- La10In11Sn11 (space group P21/m): ML-DFT-r2SCAN E-modulus 81 GPa
- Zr2N2O (space group #164): ML-r2SCAN+rVV10 E-modulus 240 GPa
- HfNiGe (space group #62): ML-DFT-r2SCAN E-modulus 244 GPa
- Sc4As3Se (space group #221): ML-DFT-r2SCAN E-modulus 157 GPa
- FeNiAl5 (space group Amm2): ML-DFT-r2SCAN E-modulus 184 GPa
- TaSn30Ru32N (space group #160): ML-DFT-r2SCAN E-modulus 195 GPa
- Zr4NaN3 (space group P63/mmc): ML-r2SCAN+rVV10 E-modulus 202 GPa
- SrCa8Mg2Cu2 (space group Fm-3m): ML-DFT-r2SCAN E-modulus 26 GPa
- TiNbTe (space group #129): ML-r2SCAN+D4 E-modulus 78 GPa
- LiErSb6 (space group #215): ML-DFT-r2SCAN E-modulus 53 GPa
- La6Ti5Te7 (space group #49): ML-r2SCAN+rVV10 E-modulus 93 GPa
- Pd6Ge2P (space group #189): ML-DFT-r2SCAN E-modulus 129 GPa